# Predictions of a model fitted to DFT for known or invented materials

With ML-r²SCAN, we obtain for Ba3MnCu3 in Cmcm a permittivity at 633 nm (ε1) of -5.1.